amorphous Al0.09Ga0.06Sb0.12Se0.73 by ML-r2SCAN+D3 (remark: a learned potential made the glass) => energy of formation per atom -0.26 eV/atom
tetragonal Ag4GaInCa4 [No. 127] by ML-r²SCAN => rigidity modulus 18.0 GPa